crystal	symmetry	case	theory	remark	ε(0/-) − E_v [eV]
C2GaP	#156	gallium-site vacancy (V_{Ga})	ML-r2SCAN with HSE06 band edges	further charges may be stable	0.8
O6ScY3	#206	nitrogen replacing oxygen (N_{O})	ML-r2SCAN with HSE06 band edges	further charges may be stable	2.3
As2MgSn	#122	arsenic-site vacancy (V_{As})	ML-DD-RSH-CAM	further charges may be stable	1.0
BaZn(CO3)F2	P63/m	N on O's site	ML-r2SCAN with HSE06 band edges	further charges may be stable	2.9